Properties predicted by machine learning for materials that may not exist (not first-principles results):

At the ML-r2SCAN level, BaBAsO5 [P31] shows an electronic permittivity by r2SCAN of 2.94.

At the ML model of a dielectric-dependent hybrid with spin–orbit coupling level, LaInO3/La0.5Bi0.5In0.5Y0.5O3 on LaScO3(001) (remark: this method failed a lab check) shows an electron barrier from the first layer into the second of -0.17 eV.

At the ML-r2SCAN level, MgPd7Cu4 [P-1] shows a formation energy of -0.22 eV/atom.

According to ML-HSE06 with spin–orbit coupling, Ge/In0.0625Al0.8125Ga0.125As, pseudomorphic on Si0.5Ge0.5(001) (remark: this method failed a lab check) has an electron barrier from the first layer into the second of -0.07 eV.

According to ML-r2SCAN, Ca2Cu4SbAs3 [P-4m2] has a plasma frequency of 4.60 eV.

At the ML model of a dielectric-dependent hybrid with spin–orbit coupling level, β-Ga1.75Al0.25O3/β-Al0.75In0.5Ga0.75O3, pseudomorphic on β-Al0.5In0.5GaO3(010) (remark: this method failed a lab check) shows an electron barrier from the first layer into the second of -0.14 eV.

According to ML-r2SCAN with HSE06 band edges, Ni3Si on a 3C-SiC(001) substrate (remark: this method failed a lab check) has an electron barrier of 0.64 eV.

According to an ML model of the study of a defect (r2SCAN, against HSE06's band edges), Mg at the Zr position (MgZr) in ferroelectric orthorhombic zirconia (remark: further charges may be stable) has a defect's formation energy in mid-gap, under the growth that favours it of 0.18 eV.